Estimated by a model fitted to DFT

When a MoGe$_{2}$(001)/LaOS(201) junction is calculated with estimated r2SCAN+rVV10 (remark: this method failed a lab check: work of separation), the work of separation is 1.45 J/m².
When Fm-3m TaN(100) on R-3m B(01-12) is calculated with estimated r2SCAN+rVV10 (remark: this method failed a lab check: work of separation), the work of separation is 3.11 J/m².
We ran estimated r2SCAN+rVV10 on a MgSc$_{2}$S$_{4}$(110)/Na$_{3}$OCl(110) junction and found that its work of separation is 1.05 J/m².
We ran estimated r2SCAN+rVV10 on a TmIn$_{3}$(110)/CuSe$_{2}$(101) junction and found that its work of separation is 1.77 J/m².
When Fm-3m PtIn2(111) on Fm-3m SrF2(111) is calculated with estimated r2SCAN+rVV10 (remark: this method failed a lab check: work of separation), the work of separation is 0.36 J/m².
We ran estimated r2SCAN+rVV10 on P-3m1 Ta2C(01-11) on I4/mcm Ta5Si3(110) and found that its work of separation is 4.15 J/m².
When W(110)/rutile-type GeO$_{2}$(110) is calculated with estimated r2SCAN+rVV10 (remark: this method failed a lab check: a work of adhesion's change between two substrates), the work of separation is 2.13 J/m².
We ran estimated r2SCAN+rVV10 on a Ti$_{2}$AlC(0001)/Y$_{5}$Si$_{3}$(0001) junction and found that its work of separation is 3.13 J/m².
When a CoSi$_{2}$(110)/CuAl(10$\bar{1}$) junction is calculated with estimated r2SCAN+rVV10, the work of separation is 2.59 J/m².
When Pm-3m HoTl(110) on Cmc21 Si2N2O(110) is calculated with estimated r2SCAN+rVV10 (remark: this method failed a lab check: work of separation), the work of separation is 2.25 J/m².
We ran estimated r2SCAN+rVV10 on a CuSe$_{2}$(010)/Sr$_{3}$SiO(100) junction (remark: this method failed a lab check: work of separation) and found that its work of separation is 2.18 J/m².
When a LaCuO$_{2}$(01$\bar{1}$2)/BaNb$_{2}$O$_{6}$(001) junction is calculated with estimated r2SCAN+rVV10, the work of separation is 1.95 J/m².